Approximate values: calculated results with some random noise added.

Estimated vacancy formation energy for diffusion of the Ge_Ru-V_Ru complex in Ru (approximate r²SCAN): about 3.5 eV.
Within the approximate r²SCAN approximation, the free energy of segregation to grain boundaries for Mo in the Rh matrix (T = 500 K) takes the value -0.06 eV.
Modelling a complex of a Hf atom occupying an Al lattice site and a Sc atom occupying an Al lattice site in AlN with approximate HSE, one finds that the binding energy (positive if they attract) (Fermi level at the valence band's top) is 0.19 eV.
What does approximate r²SCAN give for the upper bound on the migration barrier (in all three dimensions) of Ga migration by the interstitial mechanism in YF3 (Pnma, orthorhombic, charge +3)? about 2.03 eV.
Result for N on B's site next to O on N's site in h-BN (P63/mmc) (remark: some electrons of N_B–O_N(-2) may be the host's own; the host may rearrange around N_B(-1)), approximate HSE level, binding energy (positive if they attract) (Fermi level at the conduction band's bottom): about 4.87 eV.
Checked the approximate r2SCAN+rVV10 work of separation for a film of ZnSiO3 (100) on hexagonal GaN (10-10) and got 2.0 J/m².
What does approximate HSE give for the migration barrier (in all three dimensions) of K interstitial migration in rhombohedral LaAlO3 (R-3c, 1+ charge state)? 1.23 eV.
The approximate r²SCAN migration barrier (along [0 1 0]) for Sn interstitial migration in rutile GeO2 (P42/mnm, 4+ charge state) is about 1.93 eV.
